A fitted model's guesses for possibly hypothetical materials.

compound	symmetry	system	theory	remark	result
RuAl(110)/NaF(001) (rock salt type) interface	-	-	ML-r2SCAN+rVV10	this method failed a lab check	work of separation (WoS) 0.39 J m⁻²
PdGe/F-terminated diamond(110) stack	-	-	ML-r2SCAN with HSE06 band edges	this method failed a lab check	n-SBH 0.96 eV
non-crystalline Si0.83La0.17O1.232N0.456	-	-	ML-r2SCAN meta-GGA	a learned potential made the glass	per-atom formation energy -2.48 eV atom⁻¹
Hf2ZnInGa5Sb2Au5	P4mm	-	ML-r2SCAN+rVV10	-	predicted bandgap energy 0.00 eV
Pb4MgSe5	R-3m	(11-20) surface, from the bulk band edges	ML-HSE06 hybrid DFT	-	ionisation energy 4.54 eV
Ti2Pd3/AlGaN2(0001) stack	-	-	ML-r2SCAN with HSE06 band edges	this method failed a lab check	n-SBH 1.29 eV
VCo6Si	P4/mmm, No. 123	-	ML-r2SCAN meta-GGA	-	bulk elastic modulus 204 GPa
LaPd2Sn2	I4/mmm	-	ML-r2SCAN meta-GGA	-	electrical resistivity at 300 K 25.9 micro-ohm cm
C2/m CuAl(10-1) on P3221 SiO2(10-10)	-	-	ML-r2SCAN+rVV10	this method failed a lab check	work of interfacial separation 2.49 J m⁻²
Sc4TaO5(010) surface	Immm, No. 71	-	ML-RPBE	-	RPBE-calculated carbon adsorption energy ΔE_C* 1.91 eV
CdTi gate on HfSiO4, with 2 interfacial O atoms per nm²	-	-	ML-r2SCAN meta-GGA	a learned potential made the glass	unrelaxed interfacial separation energy per unit area 1.63 J m⁻²
CaLa2IrPt2N12	P21/m, No. 11	-	ML-r2SCAN meta-GGA	without LO-TO splitting	highest phonon wavenumber at q = 0 (without LO–TO splitting) 1943 cm⁻¹
Ti3Zn2Be(151) surface	Cmmm, No. 65	-	ML-GGA-PBEsol	-	workfunction 4.16 eV
Mn3H2F8(001) surface	C2/m, No. 12	from the bulk band edges	ML-r2SCAN meta-GGA	-	ionisation energy 6.24 eV
In7GaP8	F-43m, No. 216	Ga–In exchange defect, charge: 0	ML-r2SCAN+rVV10	-	close anti-site pair energy -0.21 eV
Cu2MnGeTe4(001) surface	Cmcm, No. 63	-	ML-r2SCAN+rVV10	-	E_surf 0.37 J m⁻²
monolayer MoTe2 on Re(10-10)	-	-	ML-r2SCAN+rVV10 with HSE06 band edges	this method failed a lab check	n-SBH 0.69 eV
Na2HfF6	C2/c	-	ML-r2SCAN meta-GGA	-	static dielectric constant 8.3
Ba3As2S6	Cc, No. 9	-	ML-HSE06 hybrid DFT	-	predicted bandgap energy 2.88 eV
V(110) on RuO2(101) (rutile structure)	-	-	ML-r2SCAN+rVV10	this method failed a lab check	work of separation (WoS) 5.59 J m⁻²
Se5H8CrO5	Cm, No. 8	-	ML-r2SCAN+rVV10	-	ΔEf -0.83 eV atom⁻¹
P42/mnm RuO2(100) on P63/mmc BN(0001)	-	-	ML-r2SCAN+rVV10 with HSE06 band edges	this method failed a lab check	n-SBH 4.41 eV
Zr2Ti3Nb6As4P3	R3m, No. 160	-	ML-r2SCAN meta-GGA	-	bulk elastic modulus 172 GPa
a-SiO2/(W,Ta)Ox/a-HfO2 (W:Ta = 75:25 in the interlayer)	-	-	ML-r2SCAN meta-GGA	a learned potential made the glass; this method failed a lab check; the HfO2 is largely crystalline	threshold voltage shift -0.216 V